# Learned estimates of DFT results for materials that may not exist

Compound, Symmetry, Method, Predicted onset above band gap [eV]
Rb2KNb2N7, "Immm, no. 71", ML-r²SCAN+U shifted to the HSE06 gap, 0.087
MgGaIO6, "P2_1, no. 4", ML-r²SCAN shifted to the HSE06 gap, 0.466
BNHBr, "P6_3mc, no. 186", ML-r²SCAN+rVV10 shifted to the HSE06 gap, 0.357
Ba4B3F17, P1, ML-r²SCAN shifted to the HSE06 gap, 0.265